Approximate values: calculated results with some random noise added.

Method: approximate DFT-r2SCAN; property: interfacial segregation energy (Ge bulk reference); structure: In in place of Ge or Si at the interface of Si0.5Ge0.5 on Ge(001) (1.55×10¹⁴ per cm²) (remark: the alloy is an ordered stand-in); value: 0.02 eV.
With exchange and correlation described by approximate DFT-HSE06, the E_seg (relative to bulk In0.25Ga0.75As) for germanium sitting on gallium or indium sites where the In0.25Ga0.75As layer meets the underlying GaAs(001) (1.56·10¹⁴ at./cm²) is 0.0 eV.
In approximate DFT-r2SCAN, the interfacial segregation energy (Ge bulk reference) associated with substitutional S on the Ge site at the GaAs/Ge(110) interface (1.46·10¹⁴ at./cm²) (remark: another sort of site lies lower) is about -0.47 eV.
According to approximate DFT-r2SCAN, the interfacial segregation energy (Si bulk reference) for Mg replacing Ge or Si at the interface between Si0.5Ge0.5 and the Si(111) substrate (0.65·10¹⁴ at./cm²) (remark: the alloy is an ordered stand-in) equals about -0.55 eV.
Turning to indium sitting on aluminum or gallium sites where the AlAs layer meets the underlying GaAs(001) (1.56·10¹⁴ at./cm²), the approximate DFT-r2SCAN E_seg (relative to bulk GaAs) amounts to about 0.00 eV.
Result for Se_N at the AlN/GaN(0001) interface (2.85·10¹⁴ at./cm²), approximate DFT-r2SCAN level, E_seg (relative to bulk GaN): -0.02 eV.
In approximate DFT-HSE06, the E_seg (relative to bulk In0.5Ga0.5As) associated with selenium sitting on arsenic or phosphorus sites where the In0.5Ga0.5As layer meets the underlying InP(001) (1.43·10¹⁴ at./cm²) is 0.08 eV.
The approximate DFT-HSE06 functional places the E_seg (relative to bulk In0.5Al0.5As) for Se in place of As or P at the interface of In0.5Al0.5As on InP(001) (1.43×10¹⁴ per cm²) at -0.10 eV.
Entry for S_P at the In0.5Al0.5P/In0.5Ga0.5P(001) interface (1.55·10¹⁴ at./cm²): approximate DFT-r2SCAN E_seg (relative to bulk In0.5Ga0.5P) = about 0.0 eV.
If you need the E_seg (relative to bulk Al0.5Ga0.5As) for Bi_As at the Al0.5Ga0.5As/GaAs(001) interface (1.56·10¹⁴ at./cm²), approximate DFT-HSE06 gives about -0.1 eV.
For Tl in place of Ge or Si at the interface of Si0.5Ge0.5 on Ge(001) (1.55×10¹⁴ per cm²) (remark: the alloy is an ordered stand-in), the E_seg (relative to bulk Si0.5Ge0.5) expected from approximate DFT-r2SCAN is -0.2 eV.
The approximate DFT-HSE06 number for the interfacial segregation energy (Si bulk reference) of substitutional B on the Si site at the GaP/Si(001) interface (1.69·10¹⁴ at./cm²) is -0.21 eV.
The short answer is that the approximate DFT-HSE06 interfacial segregation energy (Ge bulk reference) for the Ge/Si(110) heterostructure with an interfacial Ge or Si atom replaced by Zn (1.59·10¹⁴ at./cm²) is 0.1 eV.
The approximate DFT-HSE06 value of the E_seg (relative to bulk In0.5Al0.5P) for Sc in place of Al, Ga or In at the interface of In0.5Al0.5P on In0.5Ga0.5P(001) (1.55×10¹⁴ per cm²) is 0.0 eV.
What does approximate DFT-HSE06 give for the E_seg (relative to bulk Al0.5Ga0.5As) of boron sitting on aluminum or gallium sites where the Al0.5Ga0.5As layer meets the underlying GaAs(001) (1.56·10¹⁴ at./cm²)? about -0.1 eV.
